Estimates for ideal, clean interfaces

Compound	Theory	Remark	Work of separation [J/m²]
R32 Ni3S2(21-31) on Pm-3m YB6(110)	surrogate r²SCAN+rVV10	-	1.72
cubic TmMg(110)/tetragonal Y₂BiO₂(103) interface	surrogate r²SCAN+rVV10	-	1.83
La(001) on a TaN-terminated ε-Fe2N-type Ta₂N(112̄1) substrate	surrogate r²SCAN+rVV10	this method has passed no lab check, and failed one on pairs that react	2.52
Au(111) on a Nb-terminated 211 MAX-type Nb₂AlC(0001) substrate	surrogate r²SCAN+rVV10	this method has passed no lab check, and failed one on pairs that react	4.16
Pm-3m YAg(110) on P6/mmm TaB2(10-11)	surrogate r²SCAN+rVV10	-	2.7
rhombohedral RhF₃(011̄2)/orthorhombic Ca₂Ga₂O₅(010) interface	surrogate r²SCAN+rVV10	-	2.22
tetragonal MoSi₂(001)/β-W(100) interface	surrogate r²SCAN+rVV10	-	5.05
CaCu5-type YCo₅(0001)/rhombohedral IrF₃(0001) interface	surrogate r²SCAN+rVV10	this method failed a lab check: work of separation	3.17